Learned estimates of DFT results for real and hypothetical materials (not simulated directly):

With ML-r²SCAN with HSE06 band edges, we obtain for Pb on Zn's site in PbZnGaSe3 (Cm) (in the growth that favours it most) (remark: further charges may be stable) a defect formation energy ΔHD,q (q = -1, EF = EV) of 2.06 eV.